# Values estimated by a neural network for real and hypothetical materials

## Hf3Ni4Bi4 intermetallic in I-42m, Pb_Bi
ML-HSE06 results
remark: further charges may be stable
transition level below conduction band (0/-1): 0.5 eV

## BaMg7Sn8O24 (barium magnesium tin oxide) in Pbcm, Bi_O
ML-HSE06 results
remark: further charges may be stable
transition level below conduction band (0/-1): 0.6 eV

## Sr7Hf(BO3)6 in R-3, Si_B
ML-r²SCAN with HSE06 band edges results
remark: further charges may be stable
transition level below conduction band (0/-1): 1.4 eV

## AgMg2AlTe4 (silver magnesium aluminum telluride) in I-42m, Pd_Al
ML-HSE06 results
remark: further charges may be stable
transition level below conduction band (0/-1): 1.8 eV

## Sr2InNbO6 (strontium indium niobium oxide) in Fm-3m, Zn_Nb
ML-r²SCAN with HSE06 band edges results
remark: further charges may be stable
transition level below conduction band (0/-1): 4.1 eV

## C16H20N4O4 in P-1, H vacancy
ML-r²SCAN with HSE06 band edges results
remark: further charges may be stable
transition level below conduction band (0/-1): 1.3 eV

## AgInTe2 (silver indium telluride) in I-42d, I_Te
ML-r²SCAN+rVV10 with HSE06 band edges results
remark: further charges may be stable
transition level below conduction band (0/-1): 0.0 eV

## BiIn2GaS6 in P21/m, Eu on Bi's site
ML-r²SCAN+rVV10 with HSE06 band edges results
remark: further charges may be stable
transition level below conduction band (0/-1): 1.2 eV